Task: estimate the ML-r2SCAN meta-GGA result for trigonal BaMn9Pd5SrTl2 (P-3m1, no. 164).
Answer: imaginary part of the dielectric function at 633 nm 14.7

Q: What does ML-r2SCAN meta-GGA give for tetragonal Ag4Mg5Ta (P4/mmm, no. 123)?
A: The imaginary part of the dielectric function at 633 nm is 20.4.

Task: estimate the ML-r2SCAN meta-GGA result for cubic Nb6PtW (Pm-3, no. 200).
Answer: imaginary part of the dielectric function at 633 nm 35.7

Task: estimate the ML-r2SCAN meta-GGA result for triclinic Ag6MgSb (P-1, no. 2).
Answer: imaginary part of the dielectric function at 633 nm 17.7